tetragonal ScZr₃Zn₄ (space group P4/mmm) / ML-r²SCAN / shear modulus: 49 GPa
triclinic K₁₃Ti₂ (space group P-1), (1 -1 1) facet / ML-r²SCAN / work function: 2.29 eV
tetragonal ZnGaCrO₄ (space group P4₁22), (0 0 1) facet / ML-r²SCAN+U / surface energy: 1.60 J/m2
tetragonal NiPd₃ (space group P4/mcc) / ML-r²SCAN / mean linear thermal expansion at 300 K: 12.9 ppm/K
1L BiOCl contacted by Ru (0001) / ML-r²SCAN+rVV10 with HSE06 band edges (remark: this method failed a lab check) / electron barrier: -0.30 eV
monolayer WSe2 on Zr(10-10) / ML-r²SCAN+rVV10 / unrelaxed work of separation: 1.71 J/m²
rhombohedral La₉Sc₃Fe₄Co₄ (space group R3) / ML-PBEsol / phonon-limited resistivity at 300 K: 224 μΩ cm
orthorhombic SnPd₃O₆ (space group Cmmm) / ML-r²SCAN / estimated band gap: 0.00 eV